amorphous Si58Hf33Mg9 oxide by ML-DFT (r2SCAN) (remark: a learned potential made the glass) => DC dielectric constant 7.8
TiPt8 on ZnO(000-1) by ML-r2SCAN with HSE06 band edges (remark: this method failed a lab check) => n-SBH 0.30 eV